Surrogate-model predictions for known or invented materials (not simulated directly).

GaSr2Zn3 (Fmmm, No. 69) by ML-DFT-r2SCAN → bulk modulus 40.0 GPa